Estimated by a model fitted to DFT

Compound	Functional	Remark	Ideal work of separation [J/m^2]
ZnSe (111)A [F-43m]/AlP (111)A [F-43m]	ML-estimated r²SCAN+rVV10	-	1.03
Cs2HgO2 (001) [I4/mmm]/BaS (100) [Fm-3m]	ML-estimated r²SCAN+rVV10	-	0.69
Ba2CaWO6 (112) [I4/m]/ZnGa2O4 (110) [Fd-3m]	ML-estimated r²SCAN+rVV10	-	1.57
Pnma SrCO3(001) on Cmcm Ta3N5(001)	ML-estimated r²SCAN+rVV10	-	1.42
SrHBr (001) [P4/nmm]/MgAl2O4 (100) [Fd-3m]	ML-estimated r²SCAN+rVV10	-	0.79
Pm-3m MgPd(110) on Fm-3m NaF(100)	ML-estimated r²SCAN+rVV10	this method failed a lab check: work of separation	0.43
PdGe (101) [Pnma]/Lu (10-10) [P63/mmc]	ML-estimated r²SCAN+rVV10	-	3.31
CrSb (0001) [P63/mmc]/CaMg2N2 (0001) [P-3m1]	ML-estimated r²SCAN+rVV10	this method failed a lab check: work of separation	1.6
Sb2Te3 (0001) [R-3m]/MgO2H2 (0001) [P-3m1]	ML-estimated r²SCAN+rVV10	-	0.22
CuAu (101) on tungsten carbide-type MoC (10−11)	ML-estimated r²SCAN+rVV10	this method has passed no lab check, and failed one on pairs that react	2.84
SrAl4O7 (001) [C2/c]/Ag2O (110) [Pn-3m]	ML-estimated r²SCAN+rVV10	-	1.46
In (101) [I4/mmm]/Ag2F (01-11) [P-3m1]	ML-estimated r²SCAN+rVV10	-	1.28